We used a machine-learned model to estimate what the named method would give for every value below; these are not calculations or measurements. Some random noise has been added.

The ML-predicted HSE06 data give the pair binding energy for a single Te atom replacing Se immediately neighbouring interstitial Au in ZnSe (F-43m) (remark: all defects neutral) as 0.2 eV.
When Pd at an interstitial site located at the SiGe(001)/amorphous SrO boundary (remark: an idealized interface; a learned potential made the glass) is treated with ML-predicted r2SCAN, the interface segregation energy (referenced to the dopant inside the semiconductor, negative if the best interface site attracts it) is -0.6 eV.
Within the ML-predicted r2SCAN approximation, the best-site segregation energy for HfSi on Ge(110) with the Mo interstitial at the interface (remark: an idealized interface) takes the value -2.9 eV.
In this work, the neutral-state binding energy for the O monovacancy immediately neighbouring Pd substituting for Si in HfSiO4 at the ML-predicted HSE06 level is 6.0 eV.
Next is the Co adatom and a single Cr atom replacing Te in adjacent positions in the monolayer MoTe2 lattice, where ML-predicted HSE06 puts the binding energy (neutral pair relative to its separate neutral parts, positive if bound) at 1.6 eV.
